According to ML-DFT-r2SCAN, Be3Ir on amorphous HfO2 (remark: a learned potential made the glass; this method failed a lab check) has a gate electrode EWF of 3.59 eV.

At the ML-DFT-r2SCAN level, the (210) surface plane of Pt1 Si1 (P213) shows an E_surf of 0.70 J m-2.

At the ML-DFT-r2SCAN level, MnAg3In4 (P4/mmm) shows a shear modulus μ of 17.9 GPa.

According to ML-r2SCAN+rVV10, two-layer HfNI (remark: this method failed a lab check) has an interfacial work of separation of 0.277 J m-2.

According to ML-DFT-r2SCAN, Cu3 Ga2 Pd4 (I4/mmm) has a heat of formation of -0.39 eV/atom.

According to ML-DFT-HSE06, Be6 Cs12 F32 Po1 (R-3m) has a predicted band-gap energy of 2.80 eV.

According to ML-DFT-r2SCAN, FeRu4Ir4 (I4/mmm) has a free-carrier plasma frequency of 4.60 eV.

According to ML-DFT-r2SCAN, a dilute Cu solute in Ba (Im-3m) has an E_sol relative to the pure solute element of 0.79 eV.

According to ML-DFT-r2SCAN, Sr2TiSiN4 (Pca21) has an optical dielectric constant calculated with r2SCAN of 5.42.

At the ML-DFT-HSE06 level, 79.5SiO2·12.7Sc2O3·7.8La2O3 glass (remark: a learned potential made the glass) shows a predicted electronic band gap taking tail states into account of 5.74 eV.

According to ML-DFT-PBEsol, Al1 Cr4 Ti4 (Pmma) has a predicted band-gap energy of 0.00 eV.

According to ML-r2SCAN+U, Au1 Co7 O16 (Cmce) has a shear modulus μ of 72 GPa.

At the ML-HSE06 on a learned potential's paths level, Ge interstitial migration in Ge1 Li2 Mn1 Se4 (Pmn21) (ion charge: 1, path: the easiest) shows a migration energy barrier of 0.66 eV.

According to ML-DFT-r2SCAN, Au3 In3 Ni1 Pt2 (P-62m) has a free-carrier plasma frequency of 5.47 eV.

According to ML-r2SCAN+rVV10, Ima2 Sr2In2O5(100) on Fm-3m SrS(100) (remark: this method failed a lab check) has a separation work of 1.30 J m-2.

According to ML-r2SCAN+rVV10, Ge30Sb43Se27 glass (remark: a learned potential made the glass) has a Young's modulus of 34.2 GPa.

According to ML-HSE06 on a learned potential's paths, Sn diffusion via vacancies in O12 Sn4 Ti3 Zr1 (I4mm) (ion charge: 2, path: the easiest) has a migration energy barrier of 1.84 eV.

According to ML-DFT-HSE06, the (120) surface plane of C14H16O3S (P-1) (from the bulk band edges) has an ionization energy of 6.05 eV.

At the ML-DFT-r2SCAN level, B8 Mo1 Ru1 (Pmma) shows a bulk elastic modulus of 291 GPa.

At the ML-r2SCAN+rVV10 with HSE06 band edges level, Rb2PtC2(11-20) (P-3m1)/praseodymium oxychloride (001) (P4/nmm) (remark: 4f levels left out) shows a VBO (Rb2PtC2 relative to PrOCl) of 4.49 eV.

At the ML-DFT-r2SCAN level, B3 Be1 Cs1 O6 (Pna21) (remark: without LO-TO splitting) shows a top zone-centre optical mode of 1553 cm⁻¹.

At the ML-DFT-r2SCAN level, a neutral missing Te atom (VTe) in Co1 Te4 W1 (P63/mmc) (under tellurium-rich conditions) shows a formation energy E_f of 1.73 eV.

At the ML-DFT-r2SCAN level, the crystalline WRhC2/a-ZrO2 interface, interfacial oxygen 4.5 nm⁻² (remark: a learned potential made the glass) shows an unrelaxed W_sep of 2.98 J m-2.

According to ML-DFT-r2SCAN, Li2 Mg9 Sc3 (Immm) has a heat of formation of 0.00 eV/atom.